K$_{4}$Li$_{2}$TiSi$_{4}$O$_{13}$ (P4nc, tetragonal)
functional: ML-r2SCAN meta-GGA
formation energy per atom: -2.80 eV atom⁻¹

a-Zn$_{0.57}$Al$_{0.23}$Si$_{0.14}$Sn$_{0.06}$O$_{1.32}$
functional: ML-r2SCAN+rVV10
remark: a learned potential made the glass
mass density ρ$_{m}$: 4.51 g/cm³

ordered GaSb$_{0.75}$As$_{0.25}$ (P-43m, cubic), Sb$_\text{Ga}$, in the growth that favours it most
functional: ML-r2SCAN+rVV10 with HSE06 band edges
remark: further charges may be stable
E$_{form}$ (E$_{F}$ at midgap): 1.45 eV

Sb(0001) [R-3m]/YPO$_{4}$(100) [I4$_{1}$/amd] interface
functional: ML-r2SCAN+rVV10
remark: this method failed a lab check
work of separation (WoS): 0.35 J/m^2

amorphous silicon lanthanum oxynitride (Si$_{0.78}$La$_{0.22}$O$_{0.515}$N$_{0.916}$)
functional: ML-r2SCAN meta-GGA
remark: a learned potential made the glass
static dielectric constant: 12.1

Fe$_{0.61}$B$_{0.25}$Zr$_{0.14}$ amorphous alloy
functional: ML-r2SCAN meta-GGA
remark: a learned potential made the glass
mass density ρ$_{m}$: 7.06 g/cm³

HfO$_{2}$ (P4$_{2}$/mnm, tetragonal), Ta$_\text{Hf}$
functional: ML-PBE0
remark: further charges may be stable
(-/0) thermodynamic transition level above the valence band edge: 5.38 eV

IrAl (P2$_{1}$3, cubic), aluminum–iridium anti-site defect pair, charge: 0
functional: ML-r2SCAN meta-GGA
formation energy of a pair of neighbouring anti-site defects: 3.17 eV

a-S$_{0.42}$Se$_{0.35}$Si$_{0.23}$
functional: ML-HSE06 hybrid DFT
remark: a learned potential made the glass
estimated bandgap energy with band tails omitted: 3.14 eV

1L-WS$_{2}$ in contact with NiSi$_{2}$(110)
functional: ML-r2SCAN+rVV10 with HSE06 band edges
remark: this method failed a lab check
barrier height Φ$_{Bn}$: 1.01 eV

Pb$_{5}$GeBr$_{12}$ (P-42m, tetragonal)
functional: ML-r2SCAN+rVV10
hole effective mass m$_{h}$*: 2.51 m₀

amorphous Al$_{2}$O$_{3}$ with a GaZn metal gate
functional: ML-r2SCAN meta-GGA
remark: a learned potential made the glass
rigid work of separation: 0.75 J/m^2

AgInSeS (Cc), F on S's site, in the growth that favours it most
functional: ML-r2SCAN+rVV10 with HSE06 band edges
remark: further charges may be stable
E$_{form}$ (E$_{F}$ at midgap): 1.06 eV

Co$_{3}$Mo(H$_{2}$PO$_{3}$)$_{8}$·4H$_{2}$O (P1, triclinic)
functional: ML-r2SCAN+rVV10
G-modulus: 15.6 GPa

interface of In$_{x}$Ga$_{1-x}$As (x = 0.25) with AlAs, strained to AlAs (001)
functional: ML-HSE06 with spin–orbit coupling
remark: this method failed a lab check
electron barrier from In$_{0.25}$Ga$_{0.75}$As into AlAs: 0.37 eV

MnNi$_{5}$Pt$_{6}$ (Cmmm, orthorhombic)
functional: ML-r2SCAN meta-GGA
formation energy per atom: -0.24 eV atom⁻¹

LiBaSb (P-6m2), interstitial Li
functional: ML-DD-RSH-CAM
remark: further charges may be stable
(0/+) thermodynamic transition level above the valence band edge: 0.93 eV

Mg2Co2P (P4/mbm), (110) surface
functional: ML-r2SCAN meta-GGA
surface energy σ: 1.21 J/m^2

Ta$_{3}$Ru$_{4}$Pd (Im-3m, cubic), (100) surface
functional: ML-r2SCAN meta-GGA
vacuum work function: 3.90 eV

KMoO$_{3}$(OH) (P4$_{3}$, tetragonal)
functional: ML-r2SCAN and HSE06
static dielectric constant κ: 6.34

interface of In$_{x}$Ga$_{1-x}$As (x = 0.3125) with Al$_{0.625}$Ga$_{0.375}$As$_{0.8125}$Sb$_{0.1875}$, strained to InP (001)
functional: ML-HSE06 with spin–orbit coupling
remark: this method failed a lab check
electron barrier from In$_{0.3125}$Ga$_{0.6875}$As into Al$_{0.625}$Ga$_{0.375}$As$_{0.8125}$Sb$_{0.1875}$: 0.79 eV

AlGaAs$_{2}$(001) [P-4m2] [zincblende (100)]/HfO$_{2}$(101) [P4$_{2}$/nmc] interface
functional: ML-r2SCAN+rVV10
remark: this method failed a lab check
work of separation (WoS): 0.76 J/m^2

bilayer HfNBr (space group 59)
functional: ML-r2SCAN+rVV10
remark: this method failed a lab check
reversible work of separation per unit interface area: 0.254 J/m^2

a-Se$_{0.67}$Ga$_{0.33}$
functional: ML-r2SCAN+rVV10
remark: a learned potential made the glass
Young modulus: 28.0 GPa